ML-r2SCAN meta-GGA gives Sr<sub>4</sub>Nb<sub>2</sub>O<sub>9</sub> (C2/c) a rigidity modulus of 51 GPa.

ML-r2SCAN meta-GGA predicts that LaSi4Ag (Cmmm) has a rigidity modulus of 46 GPa.

ML-r²SCAN+rVV10 predicts that Ba2HfTe4 (P3m1) has a rigidity modulus of 14 GPa.

ML-r2SCAN meta-GGA predicts that BaGa<sub>2</sub>Ni<sub>3</sub>Sn<sub>2</sub>Ir<sub>3</sub> (Cm) has a rigidity modulus of 43 GPa.